Machine-learning estimates, not calculations

film of cubic Ni3Si(110) on cubic Cu2O(110) | ML-estimated r2SCAN+rVV10 (remark: this method failed a lab check: work of separation) | work per unit area to separate the interface into two free surfaces: 3.07 J m-2
film of orthorhombic ScGe(001) on rhombohedral CaPtF6(01-12) | ML-estimated r2SCAN+rVV10 (remark: this method failed a lab check: work of separation) | work per unit area to separate the interface into two free surfaces: 3.86 J m-2
Pm-3m TiRu(110) on Pnma ThSe2(001) | ML-estimated r2SCAN+rVV10 (remark: this method failed a lab check: work of separation) | work per unit area to separate the interface into two free surfaces: 2.17 J m-2
film of hexagonal PdTe(10-10) on hexagonal Hf2S(0001) | ML-estimated r2SCAN+rVV10 | work per unit area to separate the interface into two free surfaces: 3.26 J m-2
Pt(111) on MoB2(01−12) (rhombohedral MoB2 structure) | ML-estimated r2SCAN+rVV10 (remark: this method has passed no lab check, and failed one on pairs that react) | reversible work per unit area to separate the interface into two free surfaces: 4.08 J m-2
Au(111) on Ga-ended Ti2GaC(0001) (211 MAX structure) | ML-estimated r2SCAN+rVV10 (remark: this method has passed no lab check, and failed one on pairs that react) | reversible work per unit area to separate the interface into two free surfaces: 2.59 J m-2
P4/mmm PdHg(110) on P63mc CdSe(0001)B | ML-estimated r2SCAN+rVV10 (remark: this method failed a lab check: work of separation) | work per unit area to separate the interface into two free surfaces: 0.97 J m-2
R-3m PtCoO2(11-20) on P3121 BiPO4(10-10) | ML-estimated r2SCAN+rVV10 (remark: this method failed a lab check: work of separation) | work per unit area to separate the interface into two free surfaces: 1.06 J m-2